A fitted model's guesses for real and hypothetical materials (not calculations)

| Formula | Symmetry | System | Theory | Ionization potential [eV] |
|---|---|---|---|---|
| Sr2Sn3Se6S2 | P213 | (100) surface | ML-r2SCAN+rVV10 | 5.73 |
| monoclinic C2H10N2O6P2Zn2 | P21/c, no. 14 | (001) facet | ML-r2SCAN+rVV10 | 6.40 |
| triclinic TiCO3 | P1, no. 1 | (101) facet | ML-r2SCAN | 4.74 |
| gamma-Ba4Ta2O9 | P63/m, no. 176 | (0001) facet | ML-r2SCAN | 3.40 |
| orthorhombic CaMg14VO16 | Pmmm, no. 47 | (001) facet | ML-r2SCAN+U+rVV10 | 2.23 |
| antifluorite Ca2Si | - | (100) facet | ML-r2SCAN | 2.76 |
| orthorhombic ordered Mg0.5Zn0.5Te | Pmn21, no. 31 | (110) facet | ML-r2SCAN+rVV10 | 5.83 |
| monoclinic HgGa4O7 | C2/c, no. 15 | (100) facet | ML-r2SCAN | 6.83 |
| rhombohedral BeMgAl4O8 | R-3m, no. 166 | (01-15) facet | ML-r2SCAN+U | 6.31 |
| triclinic Al5O6(AsO4) | P-1, no. 2 | (110) facet | ML-r2SCAN | 7.48 |
| Sc(TeO3)F | P21/m | (100) surface | ML-r2SCAN | 7.03 |
| hexagonal ZrOSe | P-62m, no. 189 | (10-12) facet | ML-r2SCAN | 5.59 |
| monoclinic Ba2NiAlN3 | P21/c, no. 14 | (001) facet | ML-r2SCAN+rVV10 | 1.71 |
| orthorhombic Cd3BeTe4 | Pmn21, no. 31 | (110) facet | ML-r2SCAN+rVV10 | 5.57 |
| monoclinic S3AsP | C2/m, no. 12 | (001) facet | ML-r2SCAN | 5.86 |
| orthorhombic CdInPS | Pmm2, no. 25 | (001) facet | ML-r2SCAN | 5.30 |